Estimated by a model fitted to DFT

HfO2 (Pca21), substitutional W on the Hf site with I at a site normally held by O as its nearest neighbour / surrogate HSE06 (remark: shallow levels aren't counted) / -2/-3 ionization level above the VBM 5.04 eV